Estimates, from a fitted model

compound | ML-estimated cell parameter c [Å]
I4/mmm Sr$_{2}$Ti$_{2}$Bi$_{2}$OH$_{2}$ 15.79